All values below are estimates from a machine-learned model of what the named method would give, not calculations or measurements. Some random noise has been added.

Going by surrogate HSE, the binding energy of the complex (isolated defects minus complex) for neutral defects for a vacancy of O next to interstitial Cu in hexagonal La2O3 (P-3m1) should be about 2.3 eV.
In this work, the E_b for neutral pair from neutral constituents (positive means attraction) for Pd on Be's site next to W on Be's site in wurtzite BeO (P63mc) at the surrogate HSE level is 3.6 eV.
Property: association energy (energy cost of separating the pair) for neutral pair from neutral constituents; system: Br on Te's site next to interstitial Nb in ZnTe (F-43m); surrogate HSE value: 0.26 eV.
The value we adopt for the surrogate HSE complex binding energy (isolated defects minus complex) for neutral pair from neutral constituents of a complex of bismuth at the oxygen position and an interstitial tungsten atom in anatase O2Ti is 2.0 eV.
The surrogate HSE data give the pair binding energy (energy released on pairing) for neutral defects for the complex formed by an antimony atom occupying a nitrogen lattice site and a vacancy on the nitrogen sublattice in hexagonal BN as about 2.1 eV.
